Compound, Symmetry, Case, Theory, Result
film of LaH₂ on InGaAs₂(110), -, -, ML-DFT (r2SCAN), interfacial energy -0.7 J m-2
Sr3RuO5, Pcca, (100) surface, ML-DFT (r2SCAN), vacuum work function 2.5 eV